formula  space group  system  functional  result
C6Ni5Ti  I-4, #82  -  ML-r2SCAN  interband part of Im ε(ω) at a photon energy of 0.75 eV 35.9
In2Sc3Se6  C2/m, #12  -  ML-r2SCAN+rVV10  elastic constant C66 29.1 GPa
LaCr2  Fd-3m  -  ML-r2SCAN  reflectance at 550 nm 56.8 %
CrSi2-type NbGe2(0001) on a tetragonal TiAl(101) substrate  -  -  ML-r2SCAN+rVV10  ΔΦ (film relative to the substrate) -0.04 eV
Ir3Ti  Pmmm, #47  -  ML-r2SCAN+rVV10  interband part of Im ε(ω) at a photon energy of 1.25 eV 32.2
ClCsO6Ru  P-1, #2  neutral ruthenium vacancy, Ru-rich conditions  ML-r2SCAN  ΔE_f without atomic relaxation 10.7 eV
Ag2Bi3CdCu3GeSe10  I-42m, #121  temperature: 300 K  ML-r2SCAN  κ_lat (grain size 100 nm) 0.44 W/m-K
Cu2GaGeY4  P2/m, #10  -  ML-r2SCAN+rVV10  electronic DOS g(E_F) 0.67 per eV per atom
CoCuIrSi  F-43m, #216  -  ML-r2SCAN  interband part of Im ε(ω) at a photon energy of 1.5 eV 28.3
LaAlN2  P-1  -  ML-r2SCAN  zero-point vibrational energy (ZPVE) 70.6 meV atom⁻¹
AuLa2RhZn  P21/m, #11  -  ML-r2SCAN  interband part of Im ε(ω) at a photon energy of 3 eV 13.1
Au2LaPd4  I4/mmm, #139  -  ML-r2SCAN  ħω_p,min 3.67 eV
Bi4Ni4Zr3  I-42m, #121  -  ML-r2SCAN  elastic constant C44 54.0 GPa
MoPt4Rh4  P1, #1  -  ML-r2SCAN  average interband dielectric loss factor ε″ over the 800–2500 nm band 100.5
Zn5Sb2  Cmmm  -  ML-r2SCAN  T_lum (film thickness 10 nm) 10.9 %
GeH2Br2 (dibromogermane)  C2/m, #12  -  ML-r2SCAN + SOC  VB spin-splitting coefficient α 0.0000 eV Å